Estimates, from a fitted model

For each compound: ML-estimated highest phonon frequency [cm⁻¹]; ML-estimated enthalpy of formation [eV atom⁻¹]
Hf$_{0.75}$Ce$_{0.25}$O$_{2}$ 747 -3.78
LuCeTe$_{2}$O$_{7}$ 782 -2.47
Sc$_{2}$Ge$_{2}$O$_{7}$ (scandium pyrogermanate) 953 -2.87
AgInTe$_{2}$Se$_{6}$ 229 -0.18
HfAuN 579 -1.10
Mg2NiGe2O7 809 -2.31
TiLaS$_{3}$ 370 -2.02
TiFeBi₀.₈₆Nd₀.₁₄PbO₆ [P4mm] 708 -2.04
RbSr3O4 364 -2.71
Fe$_{0.42}$Ti$_{1.7}$Zr$_{0.3}$S$_{4}$ 397 -1.45
FeSmCe$_{6}$O$_{12}$ 601 -3.58
Fe$_{2}$As$_{6}$Pd$_{3}$SO$_{20}$ 993 -1.32
CuTa$_{0.64}$Rh$_{0.36}$Se$_{3}$ [Cmcm] 287 -0.58
AuRuN$_{2}$ 791 0.24
InTi$_{4}$C$_{3}$ 686 -0.89
Ti$_{4}$Cu$_{3}$BaO$_{12}$ 743 -2.61